Estimates, from a fitted model

Columns: ML-estimated high-frequency dielectric constant; ML-estimated relative permittivity
Sr$_{2}$AsO$_{4}$: 3.37 12.9
Cs$_{2}$Te$_{3}$: 6.8 9.8
NdO$_{4}$Sb (C2/c, No. 15): 3.94 14.4
K$_{7}$Ce$_{2}$Cl$_{13}$: 2.32 5.9
Eu$_{3}$Mn$_{2}$Co$_{5}$O$_{15}$: 6.5 17.5
MnTe4Sb1.9Bi0.1: 30.2 88
Na$_{3}$Al$_{6}$Zn$_{3}$PS$_{16}$: 4.30 8.0
Mg$_{14}$Si$_{4}$Ge$_{3}$: 13.6 20.8
Mn$_{0.15}$Hg$_{0.85}$O: 5.7 11.5
Nd$_{3}$Ga$_{4}$H$_{3}$O$_{12}$: 3.78 15.5
CaBr$_{2}$O$_{6}$: 3.04 6.8
GeC: 7.3 10.1
Ba$_{3}$Mo$_{2}$H$_{2}$O$_{8}$: 4.16 15.2
EuMg2N2: 6.8 17.1
Y$_{2}$Mg$_{3}$MnBi$_{6}$S$_{16}$: 9.2 37.5
BaSc$_{2}$B$_{2}$O$_{7}$: 3.36 12.4
EuAlZn$_{2}$GaSb$_{4}$: 14.0 18.7
TaAg$_{2}$Br$_{7}$: 4.34 8.5
iridium(III) iodide (IrI3): 7.2 6.8
Fe0.5Cr2Cu0.5Se4 (Fd-3m): 12.4 13.9
TlSnF$_{3}$: 3.56 23.3
Sc$_{2}$Se$_{3}$: 8.1 20.0
LiMgBr$_{3}$: 3.19 9.5
Sr$_{3}$Ca$_{2}$Ta$_{4}$O$_{15}$: 4.01 35.0
Al$_{0.69}$In$_{0.31}$N (P6$_{3}$mc, No. 186): 4.70 10.0
CaTe$_{0.8}$Se$_{0.2}$ (Fm$\bar{3}$m, No. 225): 5.7 10.9
Ca$_{2}$NdNbGe$_{2}$O$_{10}$: 3.75 17.8
MgPbO$_{3}$: 4.51 13.2
SbP: 23.7 34.1
PbZr$_{0.07}$Ti$_{0.93}$O$_{3}$: 5.8 119
Er$_{6}$Fe$_{2}$W$_{3}$S$_{3}$O$_{14}$: 5.8 18.6
InH$_{6}$S$_{3}$Cl$_{3}$: 3.21 6.3